{"formula": "AgMg2AlO4", "sg": "I-42m", "xc": "ML-r2SCAN", "maximum thickness-shear electromechanical coupling coefficient k² [%]": 5.8}
{"formula": "Ag1 Au1 F5", "sg": "P-1", "xc": "ML-r²SCAN shifted to the HSE06 gap+SOC", "double refraction at long wavelengths": 0.73}
{"formula": "Bi3 Ce1 K3 S8", "sg": "R-3m", "xc": "ML-r²SCAN+rVV10", "spacing of the two lowest conduction bands in the spin channel of the CBM [eV]": 0.00}
{"formula": "Sc3Cu2In4", "sg": "C2/m", "xc": "ML-r2SCAN", "λ at the reflectance dip [nm]": 463}
{"formula": "Ba2GeP4", "sg": "P21/c", "xc": "ML-r²SCAN+SOC", "spin-splitting energy ΔE (CB) [meV]": 0.0}
{"formula": "Cd1 Na2 S4 Zn2", "sg": "C2/m", "xc": "ML-r2SCAN", "VB1–VB2 splitting [eV]": 0.377}
{"formula": "Ca1 In1 Mn1 O6", "sg": "P-31c", "xc": "ML-r2SCAN", "spin polarisation of the current [%]": 99}
{"formula": "Fe1 O6 Rb1 Se2", "sg": "R-3", "case": "T = 300 K", "xc": "ML-r²SCAN+U", "lattice thermal conductivity κl in the c direction [W m-1 K-1]": 0.96}